## KTa0.25Nb0.75O3/LaGaO3 heterostructure, (001) orientation, at the in-plane lattice constant of KNbO3
an ML model of a dielectric-dependent hybrid+SOC results
remark: this method failed a lab check
valence-band offset (KTa0.25Nb0.75O3 minus LaGaO3): 0.09 eV

## Cl3 Fr1 Mn1 in P63/mmc, No. 194
ML-r2SCAN+U+rVV10 and HSE06 results
high-frequency dielectric constant: 2.99

## Ca1 Ru1 Sb2 in Cmcm, No. 63
ML-r²SCAN results
G-modulus: 28.0 GPa

## 67ZnO-26.6GeO2-6.4In2O3 glass (mol%)
ML-r²SCAN results
remark: a learned potential made the glass
static relative permittivity: 12.0

## In0.3125Al0.5Ga0.1875As0.1875P0.8125/ZnSe0.8125Te0.1875 on GaAs(001)
ML-HSE06+SOC results
remark: this method failed a lab check
valence-band offset (In0.3125Al0.5Ga0.1875As0.1875P0.8125 minus ZnSe0.8125Te0.1875): -0.04 eV

## amorphous SiO2–HfO2 dielectric stack incorporating a layer of P–Zr–O with cation fractions of 50% P and 50% Zr
ML-r²SCAN results
remark: a learned potential made the glass; this method failed a lab check; the HfO2 is largely crystalline
threshold voltage shift: -0.293 V

## amorphous SiO2–HfO2 dielectric stack incorporating a layer of Rb–Y–O with cation fractions of 75% Rb and 25% Y
ML-r²SCAN results
remark: a learned potential made the glass; this method failed a lab check; the HfO2 is largely crystalline
threshold voltage shift: -1.736 V

## Co2 Ni5 Rh1 in Pbam, No. 55, pair of Ni_Rh and Rh_Ni antisite defects, charge: 0
ML-r²SCAN results
total energy change on exchanging the positions of two nearby atoms: -0.11 eV